Machine-learning estimates, not calculations

At the ML-r2SCAN+rVV10 level, cubic ruthenium monosilicide (100) on a cubic ScPtSb(100) substrate shows an interface separation energy of 2.9 J/m2.
At the ML-r2SCAN+rVV10 level, tetragonal SrGa4(112) on a rock-salt holmium nitride (100) substrate (remark: this method failed a lab check: work of separation) shows an interface separation energy of 1.1 J/m2.
At the ML-r2SCAN+rVV10 level, orthorhombic palladium diselenide (001) on an antiperovskite K3OI(100) substrate shows an interface separation energy of 0.7 J/m2.
At the ML-r2SCAN+rVV10 level, tetragonal barium titanate (210) on a rhombohedral KTbS2(10-14) substrate shows an interface separation energy of 1.3 J/m2.
At the ML-r2SCAN+rVV10 level, hexagonal Ti2GaC(0001) on a hexagonal tantalum disilicide (0001) substrate shows an interface separation energy of 4.9 J/m2.
According to ML-r2SCAN+rVV10, delafossite PtCoO2(0001) on a rhombohedral Ca2PI(0001) substrate (remark: this method failed a lab check: work of separation) has an interface separation energy of 1.3 J/m2.
According to ML-r2SCAN+rVV10, Fm-3m HfB12(111) on P63mc MgTe(10-10) (remark: this method failed a lab check: work of separation) has an interface separation energy of 1 J/m2.
According to ML-r2SCAN+rVV10, tetragonal VNi3(001) on a c-BN(100) substrate (remark: this method failed a lab check: work of separation) has an interface separation energy of 4.3 J/m2.
According to ML-r2SCAN+rVV10, bcc niobium(110) on a cubic PtAl(111) substrate has an interface separation energy of 4.3 J/m2.
At the ML-r2SCAN+rVV10 level, cubic V3Sb(111) on a hexagonal Mo2GaC(0001) substrate shows an interface separation energy of 4.8 J/m2.
At the ML-r2SCAN+rVV10 level, tetragonal CoGa3(100) on a L10 platinum manganese (001) substrate shows an interface separation energy of 3.4 J/m2.
According to ML-r2SCAN+rVV10, tetragonal Ir3Si(110) on a Heusler Co2FeSi(110) substrate has an interface separation energy of 5.1 J/m2.
According to ML-r2SCAN+rVV10, Pm-3n V3Sn(111) on P63/mcm Sc5Si3(0001) has an interface separation energy of 3.2 J/m2.
According to ML-r2SCAN+rVV10, P-3m1 Ti2O(10-10) on Im-3m W(110) has an interface separation energy of 5.3 J/m2.
At the ML-r2SCAN+rVV10 level, hexagonal samarium(0001) on an orthorhombic yttrium monosilicide (010) substrate shows an interface separation energy of 1.8 J/m2.
According to ML-r2SCAN+rVV10, rhombohedral barium hexafluorogermanate (10-10) on a cubic beryllium sulfide (110) substrate has an interface separation energy of 0.3 J/m2.
According to ML-r2SCAN+rVV10, mullite-type Bi2Al4O9(010) on a perovskite yttrium scandate (100) substrate has an interface separation energy of 0.7 J/m2.
At the ML-r2SCAN+rVV10 level, rhombohedral NaErS2(10-14) on an orthorhombic calcium zirconate (010) substrate shows an interface separation energy of 1.5 J/m2.
At the ML-r2SCAN+rVV10 level, hexagonal YCu5(11-21) on a tetragonal silver aluminum sulfide (110) substrate (remark: this method failed a lab check: work of separation) shows an interface separation energy of 1.6 J/m2.
According to ML-r2SCAN+rVV10, orthorhombic IrGe(011) on a fcc platinum(100) substrate has an interface separation energy of 3.5 J/m2.
At the ML-r2SCAN+rVV10 level, fluorite-type nickel disilicide (110) on an α-CdP2(100) substrate (remark: this method failed a lab check: work of separation) shows an interface separation energy of 1 J/m2.
According to ML-r2SCAN+rVV10, tetragonal tin dioxide (100) on a perovskite gadolinium scandate (001) substrate has an interface separation energy of 2.5 J/m2.
At the ML-r2SCAN+rVV10 level, rhombohedral nickel(II) sulfide (02-21) on a tetragonal ditantalum boride (001) substrate shows an interface separation energy of 4.2 J/m2.
According to ML-r2SCAN+rVV10, CsCl-type NdZn(100) on a hexagonal lanthanum(0001) substrate has an interface separation energy of 2 J/m2.